ML-r2SCAN+rVV10 predicts that the (110) facet of zinc silicon diarsenide in #122 has an IP of 5.39 eV. ML-r2SCAN+rVV10 predicts that the (11-1) surface of Hg3ZrS2Cl6 in P21/c has an IP of 7.18 eV. ML-DFT-r2SCAN gives the (100) facet of SrPbO2 in #14 an IP of 5.08 eV. ML-r2SCAN+rVV10 predicts that the (023) facet of MgZnFeS3 in #2 has an IP of 4.91 eV. ML-r2SCAN+rVV10 predicts that the (010) facet of NaZnInSbAs in #62 has an IP of 4.06 eV. ML-DFT-r2SCAN predicts that the (100) surface of Mg21Se22Te in P-1 has an IP of 4.98 eV. ML-r2SCAN+rVV10 predicts that the (010) facet of MgAl2As2Se in #44 has an IP of 5.63 eV. ML-DFT-r2SCAN gives the (1-11) facet of K4WO5 in #2 an IP of 3.33 eV.